| Formula | Symmetry | Method | Result |
|---|---|---|---|
| AgAl8 | I4/mmm | ML-r²SCAN, quasi-harmonic to first order | direction-averaged linear expansion coefficient α_L(300 K) computed with the r2SCAN functional 17.6 ppm/K |
| Ti2NbC3 | P-3m1 | ML-r²SCAN, quasi-harmonic to first order | direction-averaged linear expansion coefficient α_L(300 K) computed with the r2SCAN functional 6.1 ppm/K |
| Fe6Ti | R-3m | ML-r²SCAN, quasi-harmonic to first order | direction-averaged linear expansion coefficient α_L(300 K) computed with the r2SCAN functional 10.9 ppm/K |
| Ga2Si5O13 | C2/c | ML-r²SCAN, quasi-harmonic to first order | direction-averaged linear expansion coefficient α_L(300 K) computed with the r2SCAN functional 2.8 ppm/K |
| Ti4Mo8Au3 | I4/mmm | ML-r²SCAN, quasi-harmonic to first order | direction-averaged linear expansion coefficient α_L(300 K) computed with the r2SCAN functional 7.5 ppm/K |
| La4GaBN6 | Pmn2_1 | ML-r²SCAN, quasi-harmonic to first order | direction-averaged linear expansion coefficient α_L(300 K) computed with the r2SCAN functional 9.5 ppm/K |
| Ca6Cd5SiGeP10 | I-4 | ML-r²SCAN, quasi-harmonic to first order | direction-averaged linear expansion coefficient α_L(300 K) computed with the r2SCAN functional 12.5 ppm/K |
| C26H46Si2 | P-1 | ML-DFT-r2SCAN | direction-averaged coefficient of linear thermal expansion (CLTE) at 300 K 27.4 ppm/K |
| NiCuAuZn | Pmmm | ML-r²SCAN, quasi-harmonic to first order | direction-averaged linear expansion coefficient α_L(300 K) computed with the r2SCAN functional 14.8 ppm/K |
| Nd3ThN4 | Cmmm | ML-r²SCAN, quasi-harmonic to first order | direction-averaged linear expansion coefficient α_L(300 K) computed with the r2SCAN functional 8.3 ppm/K |
| H10C15S2N10O3 | P-1 | ML-r²SCAN, quasi-harmonic to first order | direction-averaged linear expansion coefficient α_L(300 K) computed with the r2SCAN functional 22.5 ppm/K |
| BaSbO2I | Cmcm | ML-r²SCAN, quasi-harmonic to first order | direction-averaged linear expansion coefficient α_L(300 K) computed with the r2SCAN functional 16.2 ppm/K |
| Hg3NiS4 | I-42m | ML-DFT-r2SCAN | direction-averaged coefficient of linear thermal expansion (CLTE) at 300 K 5.2 ppm/K |
| Ge32Se21S3O8 | P-4m2 | ML-r²SCAN+rVV10 | direction-averaged coefficient of linear thermal expansion (CLTE) at 300 K 11.2 ppm/K |
| Nd3NbO7 | Cmcm | ML-r²SCAN, quasi-harmonic to first order | direction-averaged linear expansion coefficient α_L(300 K) computed with the r2SCAN functional 7.6 ppm/K |
| TiVGaC | P6_3mc | ML-r²SCAN, quasi-harmonic to first order | direction-averaged linear expansion coefficient α_L(300 K) computed with the r2SCAN functional 7.6 ppm/K |
| Y2ScNi4Ge3Ru8 | Im-3m | ML-DFT-r2SCAN | direction-averaged coefficient of linear thermal expansion (CLTE) at 300 K 9.5 ppm/K |
| ThSc2SiN12 | R3m | ML-r²SCAN+rVV10, quasi-harmonic to first order | direction-averaged linear expansion coefficient α_L(300 K) computed with the r2SCAN functional 9.3 ppm/K |
| Na3La2BrO5 | Pca2_1 | ML-DFT-r2SCAN | direction-averaged coefficient of linear thermal expansion (CLTE) at 300 K 18.5 ppm/K |
| Te3Ir2 | P4/mbm | ML-DFT-r2SCAN | direction-averaged coefficient of linear thermal expansion (CLTE) at 300 K 8.7 ppm/K |
| Rb7Zn3Ag2Pd3F21 | P-1 | ML-r²SCAN, quasi-harmonic to first order | direction-averaged linear expansion coefficient α_L(300 K) computed with the r2SCAN functional 22.8 ppm/K |
| Rb7ScI4O6 | R32 | ML-r²SCAN, quasi-harmonic to first order | direction-averaged linear expansion coefficient α_L(300 K) computed with the r2SCAN functional 26.3 ppm/K |
| Ta3Co21Ni3B11 | R-3m | ML-r²SCAN, quasi-harmonic to first order | direction-averaged linear expansion coefficient α_L(300 K) computed with the r2SCAN functional 8.3 ppm/K |
| Sm3Cu4Sn4 | Immm | ML-r²SCAN, quasi-harmonic to first order | direction-averaged linear expansion coefficient α_L(300 K) computed with the r2SCAN functional 13.6 ppm/K |
| Ge2TeS | Pm | ML-r²SCAN+rVV10 | direction-averaged coefficient of linear thermal expansion (CLTE) at 300 K 13.3 ppm/K |
| InTi3Si2 | P63/mmc | ML-r²SCAN, quasi-harmonic to first order | direction-averaged linear expansion coefficient α_L(300 K) computed with the r2SCAN functional 9.3 ppm/K |
| Al2GeO5 | Cmc2_1 | ML-DFT-r2SCAN | direction-averaged coefficient of linear thermal expansion (CLTE) at 300 K 3.5 ppm/K |
| SrCaMgZnO4 | P-1 | ML-DFT-r2SCAN | direction-averaged coefficient of linear thermal expansion (CLTE) at 300 K 11.3 ppm/K |
| La3Mg3As8 | Pmmn | ML-r²SCAN+rVV10, quasi-harmonic to first order | direction-averaged linear expansion coefficient α_L(300 K) computed with the r2SCAN functional 13.3 ppm/K |
| Ta6Zn7 | R-3m | ML-DFT-r2SCAN | direction-averaged coefficient of linear thermal expansion (CLTE) at 300 K 8.6 ppm/K |
| Sr2Ti3Rh2O11 | Pmmn | ML-r²SCAN, quasi-harmonic to first order | direction-averaged linear expansion coefficient α_L(300 K) computed with the r2SCAN functional 6.5 ppm/K |
| TaVO3 | I-42m | ML-r²SCAN, quasi-harmonic to first order | direction-averaged linear expansion coefficient α_L(300 K) computed with the r2SCAN functional 4.0 ppm/K |